Estimated by a model fitted to DFT

formula	space group	system	theory	remark	result
α-quartz GeO2	P3121	Mg on Ge's site next to interstitial Ni	estimated HSE06	-	stabilization energy of the pair in Mg_Ge(0) + Ni_i(+1) → Mg_Ge–Ni_i(+1) 2.72 eV
zinc-blende CdTe	F-43m	Hf_Cd-Na_Cd pair	estimated HSE06	-	fixed-charge binding energy (q = +1) 0.59 eV
TiSi2	-	B_Ti with a neighbouring V_Ti, C54	estimated r2SCAN	-	migration energy 3.66 eV
hafnon, HfSiO4	-	Ni interstitial [+1]	ML-HSE06	-	hopping barrier for long-range diffusion 0.46 eV
hexagonal La2O3	-	I at a site normally held by O directly beside the Mg-on-La substitution	ML-estimated HSE06	shallow levels aren't counted	transition level above valence band (0/-2) 4.9 eV
zinc-blende InP	-	nearest-neighbour pair of an extra C atom between lattice sites and Se on the P sublattice	estimated HSE06	shallow levels aren't counted	transition level above valence band (+1/0) 0.87 eV
bixbyite In2O3	-	P_O-F_i pair	ML-predicted HSE06	-	binding energy (positive if they attract) (P_O(+1) + F_i(-1) → P_O–F_i(0)) 0.97 eV
crystalline InGaZnO4, with Ga and Zn ordered in rows	-	Fe_Ga-Ga_O pair	ML-predicted HSE06	-	binding energy when E_F lies at the conduction band's bottom 0.64 eV
GaP	F-43m	vacancy-assisted Y on Ga sites (with V_Ga) [-3], zinc-blende	ML-predicted r2SCAN	-	migration barrier 2.3 eV
LiTaO3	R3c	Nb on interstitial sites with charge +1, rhombohedral	ML-predicted r2SCAN	-	migration barrier 1.85 eV
α-SnO	-	nearest-neighbor pair of substitutional Zr on the Sn sublattice and a Li_Sn substitution	ML-HSE06	-	binding energy of the neutral pair 0.14 eV
β-Si3N4	-	Ti occupying one Si site next to the Li-on-Si substitution	ML-HSE06	-	energy gain upon Li_Si(-3) + Ti_Si(0) → Li_Si–Ti_Si(-3) 0.46 eV
AlN	P63mc	interstitial Si diffusion, wurtzite, charge +2	ML-r2SCAN	-	activation energy for migration 1.24 eV
silicon	-	Pd in place of one Si atom beside substitutional Mg on the Si sublattice	ML-estimated HSE06	-	energy released by the reaction Mg_Si(-1) + Pd_Si(0) → Mg_Si–Pd_Si(-1) 1.65 eV
4H-SiC	P63mc, No. 186	interstitial vanadium adjacent to titanium replacing silicon	surrogate HSE06	-	E_bind for Fermi energy at mid-gap (energy cost of separating the pair) 0.84 eV
Si2N2O	Cmc21	B on the Si site next to a Sr atom occupying a Si site	ML-predicted HSE06	-	binding energy of the 0 complex 1.83 eV
periclase (MgO)	-	vacancy left by a missing Mg atom with Zr on the Mg sublattice as its nearest neighbour	estimated HSE06	-	binding energy of the complex formed via Zr_Mg(+2) + v_Mg(-1) → Zr_Mg–v_Mg(+1) 1.36 eV
BeO	P63mc	Cl_O-V_O pair in the +3 charge state, wurtzite	ML-HSE06	-	kinetic barrier to long-range diffusion 2.63 eV
rutile SnO2	-	nearest-neighbour configuration of Y substituting for Sn and the Lu-on-Sn substitution	estimated HSE06	-	binding energy when E_F lies at the valence band's top 0.79 eV
InGaAs2	-	interstitial Cd atoms with charge +2, ordered zinc-blende	surrogate HSE06	-	migration enthalpy 0.75 eV
CaF2	-	Be in interstitial configuration in charge state +2, fluorite-type	ML-r2SCAN	-	migration energy 0.97 eV
diamond-cubic Ge	Fd-3m	first-neighbour pair formed by the O-on-Ge substitution and a single N atom replacing Ge	surrogate HSE06	-	binding energy (positive if they attract) (Fermi level at the conduction band's bottom) 1.74 eV
zinc-blende ZnS	-	vanadium hopping between interstitial positions, singly positive	ML-predicted hybrid DFT (HSE06)	-	migration barrier 1.07 eV
h-BN	-	Cl on N's site next to Re on B's site	ML-HSE06	shallow levels aren't counted	+1/0 ionization level above the VBM 3.56 eV